# Predictions of a model fitted to DFT for real and hypothetical materials (not first-principles results)

ML-r²SCAN with HSE06 band edges predicts that AlGaAs2(110) covered by PdZn (remark: this method failed a lab check) has an Ec − EF at the interface of 0.94 eV.
ML-r²SCAN with HSE06 band edges predicts that CdSe(000-1) covered by MnAs (remark: this method failed a lab check) has an Ec − EF at the interface of 0.14 eV.
ML-r²SCAN with HSE06 band edges predicts that c-BN(001) covered by Nb3Pb (remark: this method failed a lab check) has an Ec − EF at the interface of 3.49 eV.
ML-r²SCAN with HSE06 band edges gives 4H-SiC(0001) covered by Ni5Ga3 (remark: this method failed a lab check) an Ec − EF at the interface of 1.36 eV.
ML-r²SCAN with HSE06 band edges predicts that InGaAs2(001) covered by NbPt2 (remark: this method failed a lab check) has an Ec − EF at the interface of -0.01 eV.
ML-r²SCAN with HSE06 band edges gives ZnO(000-1) covered by Y2In (remark: this method failed a lab check) an Ec − EF at the interface of -0.05 eV.
ML-r²SCAN with HSE06 band edges predicts that V2C on AlP(001) (remark: this method failed a lab check) has an Ec − EF at the interface of 0.65 eV.
ML-r²SCAN with HSE06 band edges gives H-terminated diamond(110) covered by PdSn (remark: this method failed a lab check) an Ec − EF at the interface of 4.91 eV.
ML-r²SCAN with HSE06 band edges gives GaN(000-1) covered by ZrN (remark: this method failed a lab check) an Ec − EF at the interface of 0.43 eV.
ML-r²SCAN with HSE06 band edges predicts that 6H-SiC(0001) covered by K (remark: this method failed a lab check) has an Ec − EF at the interface of 0.68 eV.
ML-r²SCAN with HSE06 band edges predicts that ZrIr3 on Si(111), with segregated Te (remark: this method failed a lab check) has an Ec − EF at the interface of 0.40 eV.
ML-r²SCAN with HSE06 band edges gives AlGaAs2(001) covered by GdB2 (remark: this method failed a lab check; 4f levels left out) an Ec − EF at the interface of 0.64 eV.